Machine-learning estimates, not calculations

ML-predicted r²SCAN+rVV10 predicts that nickel monoaluminide (110)/iridium oxide (110) (remark: this method has passed no lab check, and failed one on pairs that react) has an ideal work of separation of 3.09 J/m^2.
ML-predicted r²SCAN+rVV10 predicts that hafnium(0001)/cobalt disilicide (111) (remark: this method has passed no lab check, and failed one on pairs that react) has an ideal work of separation of 4.18 J/m^2.
ML-predicted r²SCAN+rVV10 predicts that I4/mmm indium(101)/Fd-3m Pd13Te3(111) has an ideal work of separation of 3.04 J/m^2.
ML-predicted r²SCAN+rVV10 predicts that Fm-3m CoSi2(111) on Pm-3n V3Ge(111) has an ideal work of separation of 4.97 J/m^2.